Machine-learning estimates, not calculations

formula & space group & system & functional & remark & charge-state transition level (3+/2+) referenced to the VBM [eV] \\
\hline
HfO2 & Pca21 & Be on Hf's site next to W on Hf's site & estimated HSE06 & shallow levels aren't counted & 0.58 \\